Estimated by a model fitted to DFT

- baddeleyite-type HfO2, Mo_Hf-Nb_Hf complex: estimated HSE06 binding energy for all-neutral constituents 0.05 eV
- alpha-quartz SiO2 (P3221), Be at a site normally held by Si as a nearest neighbour of Sr occupying one Si site: ML-predicted HSE06 energy released by the reaction Be_Si(-2) + Sr_Si(-2) → Be_Si–Sr_Si(-4) -2.13 eV